# Approximate values from a learned model (not simulated directly)

When monoclinic ScPtRu11 in C2/m is calculated with ML-r2SCAN, the plasma energy is 4.28 eV.
When tetragonal MnPd6Cu5 in I-4 is calculated with ML-r2SCAN, the plasma energy is 4.41 eV.